Machine-learning estimates, not calculations

hexagonal Mn5Ge3(10-10)/cubic Y2Ti2O7(110) interface
functional: ML-estimated r²SCAN+rVV10
remark: this method failed a lab check: work of separation
interfacial work of separation: 0.9 J/m²